An oxygen self-interstitial in iron antimonate (FeSbO4) in P2/c, monoclinic was studied in an ML model of the study of a defect (r²SCAN, against HSE06's band edges) (remark: further charges may be stable), where its defect formation energy at mid-gap under the most favorable growth conditions equals 3.8 eV. Within ML-r2SCAN, Y2ZrCu3Ga4 in P-4m2, tetragonal is found to have a predicted electronic band gap of 0.0 eV. Within ML-r2SCAN, TmPdAl in Pnma, orthorhombic is found to have an ωp of 3.7 eV. Within ML-r2SCAN, amorphous HfSiO4 with a crystalline Nb3TiN4 overlayer, with 4.5 interfacial O atoms per nm² (remark: a learned potential made the glass) is found to have a work of adhesion Wad for rigid separation of 2.7 J/m2. Within ML-r²SCAN with HSE06 band edges, fluorine on the sulfur site in MgZnSeS in P3m1, trigonal (in the growth that favours it most) (remark: further charges may be stable) is found to have a ΔHf (EF = E_VBM + Eg/2) of 1.0 eV. Mo3Cr4 in Cmcm, orthorhombic was studied in ML-HSE06, where its predicted electronic band gap equals 0.0 eV. Zr on Y's site in BaYAgSe3 in Cmcm was studied in ML-DD-RSH-CAM (remark: further charges may be stable), where its transition level ε(0/-) measured from the VBM equals 2.4 eV. ZrNbMo in I4/mmm, tetragonal was studied in ML-PBEsol, where its ρ(300 K) equals 29 micro-ohm cm. K5TiCl8 in Cmmm, orthorhombic was studied in ML-r²SCAN+U+rVV10, where its predicted electronic band gap equals 1.9 eV. P6222 NbSi2(0001) on P42/mnm TiO2(100) was studied in ML-r²SCAN+rVV10 with HSE06 band edges (remark: this method failed a lab check), where its ΦBn equals 0.5 eV. Within ML-r²SCAN with HSE06 band edges, beryllium on the boron site in YBO2Se in Cmc2_1, orthorhombic (in the growth that favours it most) (remark: further charges may be stable) is found to have a ΔHf (EF = E_VBM + Eg/2) of 0.9 eV. Within an ML model of the study of adsorption in HSE06+D4 (starting from r²SCAN's structures), the (121) surface of NdScO3 in Pnma is found to have a HSE06-D4 adsorption energy of OH of 0.8 eV. Within ML-r2SCAN, GaTa3N6 in Cm is found to have a r2SCAN high-frequency relative permittivity of 9. BeWS4 in I4_1/a, tetragonal was studied in ML-HSE06+D3, where its formation energy per atom equals -0.6 eV per atom. amorphous SiO2 with a largely disordered LaRe overlayer was studied in ML-r2SCAN (remark: a learned potential made the glass; this method failed a lab check), where its effective gate work function φm,eff equals 2.9 eV. NaSmCr2O8 in I-4 was studied in ML-HSE06 (remark: 4f levels left out), where its predicted electronic band gap equals 3.6 eV. Within ML-r2SCAN, CaLaAlSiO6 in C2/m is found to have an electron effective mass m* of 1.1 m0. Within ML-r²SCAN+rVV10, amorphous 34.2Al2O3–40.3TiO2–25.5SiO2 (mol%) (remark: a learned potential made the glass) is found to have a ρ of 3.2 g cm⁻³. Within ML-r2SCAN, a (110)-oriented V3Ga9Fe2As10N2 surface in Immm, orthorhombic is found to have a surface energy of 0.7 J/m2. Within ML-PBEsol+U, lanthanum ferrite (LaFeO3) in R3m, rhombohedral is found to have an ion-clamped dielectric constant of 6.7. Within ML-r2SCAN, Hf4TiCo5Sn5 in R3m, rhombohedral is found to have a predicted electronic band gap of 0.0 eV. a-SiO2/a-HfO2 (oxide layer: 50% Ge + 50% Ca, 3.6×10¹⁴ cations/cm²) was studied in ML-r2SCAN (remark: a learned potential made the glass; this method failed a lab check; the HfO2 is largely crystalline), where its Vth shift equals -0.47 V. amorphous 80TeO2–20WO3 (mol%) was studied in ML-r²SCAN+rVV10 (remark: a learned potential made the glass), where its ρ equals 5.9 g cm⁻³. a (10-10)-oriented NaY2OF5 surface in P3m1, trigonal (from the bulk band edges) was studied in ML-HSE06, where its valence band maximum below the vacuum level equals 7.5 eV.